# ML-estimated band gap of LuTlIn3GaS8: 2.6 eV